Rough figures, taken from calculations and perturbed at random

Q: What does approximate HSE give for a lutetium–copper defect pair (Lu_Hf–Cu_i) in baddeleyite-type hafnium oxide?
A: The binding energy (positive if they attract) (Fermi level at the conduction band's bottom) is 0.25 eV.